Surrogate-model predictions for real and hypothetical materials (not simulated directly):

When the Al₀.₉₃₇₅Ga₀.₀₆₂₅As/Al₀.₃₁₂₅Ga₀.₆₈₇₅As interface grown on Ge(110) is calculated with ML-HSE06+SOC (remark: this method failed a lab check), the VBO (Al₀.₉₃₇₅Ga₀.₀₆₂₅As − Al₀.₃₁₂₅Ga₀.₆₈₇₅As) is -0.4 eV.
We ran ML-HSE06+SOC on In0.75Ga0.25As/In0.5625Al0.4375Sb on In0.232Ga0.768As(001) (remark: this method failed a lab check) and found that its VBO (In₀.₇₅Ga₀.₂₅As − In₀.₅₆₂₅Al₀.₄₃₇₅Sb) is -0.8 eV.
When the Zn₀.₈₇₅Cd₀.₁₂₅Se₀.₁₈₇₅Te₀.₈₁₂₅/In₀.₂₅Ga₀.₇₅As₀.₁₈₇₅Sb₀.₈₁₂₅ interface grown on GaSb(001) is calculated with ML-HSE06+SOC (remark: this method failed a lab check), the VBO (Zn₀.₈₇₅Cd₀.₁₂₅Se₀.₁₈₇₅Te₀.₈₁₂₅ − In₀.₂₅Ga₀.₇₅As₀.₁₈₇₅Sb₀.₈₁₂₅) is -0.7 eV.
When the In₀.₃₇₅Ga₀.₆₂₅As/Sn interface grown on Al₀.₉₃₇₅Ga₀.₀₆₂₅As(001) is calculated with ML-HSE06+SOC (remark: this method failed a lab check), the VBO (In₀.₃₇₅Ga₀.₆₂₅As − Sn) is -0.5 eV.
We ran ML-HSE06+SOC on the In₀.₈₇₅Al₀.₁₂₅As₀.₅₆₂₅P₀.₄₃₇₅/GaAs₀.₄₃₇₅Sb₀.₅₆₂₅ interface grown on InP(110) (remark: this method failed a lab check) and found that its VBO (In₀.₈₇₅Al₀.₁₂₅As₀.₅₆₂₅P₀.₄₃₇₅ − GaAs₀.₄₃₇₅Sb₀.₅₆₂₅) is -0.6 eV.
We ran ML-HSE06+SOC on In0.875Ga0.125As/In0.25Al0.25Ga0.5As on AlP0.5625Sb0.4375(001) (remark: this method failed a lab check) and found that its VBO (In₀.₈₇₅Ga₀.₁₂₅As − In₀.₂₅Al₀.₂₅Ga₀.₅As) is 0.3 eV.
When the In₀.₁₈₇₅Ga₀.₈₁₂₅As₀.₀₆₂₅P₀.₉₃₇₅/Al₀.₈₁₂₅Ga₀.₁₈₇₅As₀.₇₅P₀.₂₅ interface grown on GaAs(001) is calculated with ML-HSE06+SOC (remark: this method failed a lab check), the VBO (In₀.₁₈₇₅Ga₀.₈₁₂₅As₀.₀₆₂₅P₀.₉₃₇₅ − Al₀.₈₁₂₅Ga₀.₁₈₇₅As₀.₇₅P₀.₂₅) is 0.2 eV.
When the Ge/Al₀.₄₃₇₅Ga₀.₅₆₂₅As₀.₉₃₇₅Sb₀.₀₆₂₅ interface grown on Si₀.₈₇₅Ge₀.₁₂₅(001) is calculated with ML-HSE06+SOC (remark: this method failed a lab check), the VBO (Ge − Al₀.₄₃₇₅Ga₀.₅₆₂₅As₀.₉₃₇₅Sb₀.₀₆₂₅) is 0.7 eV.
We ran ML-HSE06+SOC on the AlAs/Al₀.₅Ga₀.₅As₀.₀₆₂₅P₀.₉₃₇₅ interface grown on Al₀.₆₈₇₅Ga₀.₃₁₂₅P(001) (remark: this method failed a lab check) and found that its VBO (AlAs − Al₀.₅Ga₀.₅As₀.₀₆₂₅P₀.₉₃₇₅) is 0.4 eV.
When MgTe/CdSe0.5625Te0.4375 on Zn0.375Cd0.625Te(001) is calculated with ML-HSE06+SOC (remark: this method failed a lab check), the VBO (MgTe − CdSe₀.₅₆₂₅Te₀.₄₃₇₅) is -0.3 eV.
We ran ML-HSE06+SOC on Al0.0625Ga0.9375As0.6875P0.3125/In0.4375Al0.5625As0.9375Sb0.0625 on GaAs(001) (remark: this method failed a lab check) and found that its VBO (Al₀.₀₆₂₅Ga₀.₉₃₇₅As₀.₆₈₇₅P₀.₃₁₂₅ − In₀.₄₃₇₅Al₀.₅₆₂₅As₀.₉₃₇₅Sb₀.₀₆₂₅) is -0.1 eV.
When the In₀.₂₅Ga₀.₇₅As/In₀.₅Al₀.₅As interface grown on AlP(110) is calculated with ML-HSE06+SOC (remark: this method failed a lab check), the VBO (In₀.₂₅Ga₀.₇₅As − In₀.₅Al₀.₅As) is 0.2 eV.